Estimates from a network trained on simulations for materials that may not exist (not calculations)

We ran ML-r2SCAN on a (101) slab of Ga2N4TiZn [I-42m, #121] and found that its surface energy is 2.28 J/m2.
We ran ML-r2SCAN+rVV10 on Ga16O3 [P3m1, #156] and found that its predicted bandgap is 0.00 eV.
We ran ML-r2SCAN+rVV10 with HSE06 band edges on the Ca-terminated calcium titanate (010) (orthorhombic perovskite structure)/hafnium(0001) interface and found that its n-type Schottky barrier height is 0.18 eV.
When Li on Mg's site in MgHg2S3 [Imm2] (in the growth that favours it most) is calculated with ML-r2SCAN+rVV10 with HSE06 band edges (remark: further charges may be stable), the formation energy (E_F = E_g/2) is 0.30 eV.
We ran ML-r2SCAN+rVV10 on P63/mmc Ti(10-11) on P-3m1 MgI2(0001) (remark: this method failed a lab check) and found that its ideal work of separation is 0.52 J/m2.
We ran ML-r2SCAN+rVV10 with HSE06 band edges on In on Zn's site in ZnTe [P63mc] (in the growth that favours it most) (remark: further charges may be stable) and found that its formation energy (E_F = E_g/2) is 0.58 eV.
When ruthenium aluminide (110)/neodymium oxyselenide (0001) is calculated with ML-r2SCAN+rVV10 (remark: this method failed a lab check), the ideal work of separation is 1.58 J/m2.
We ran ML-r2SCAN on Cu at infinite dilution in Ru [P6_3/mmc, #194] and found that its heat of solution with respect to the pure elemental solute is 0.90 eV.
We ran ML-HSE06 on Sb3TbTe6 [P2_1/m, #11] and found that its electronic contribution to the dielectric constant is 16.5.
When the silicon–La0.7B0.3O1.09N0.27 interface is calculated with ML-r2SCAN with hybrid band edges (remark: a learned potential made the glass; this method failed a lab check), the conduction-band offset ΔE_c (insulator minus the semiconductor) is 1.67 eV.
When a (001) slab of Ag31Rh29Se [P1, #1] is calculated with ML-r2SCAN+rVV10, the surface energy is 1.11 J/m2.
When C2/c Nb2O5(100) on I41/amd ZrSiO4(110) is calculated with ML-r2SCAN+rVV10 (remark: this method failed a lab check), the ideal work of separation is 1.14 J/m2.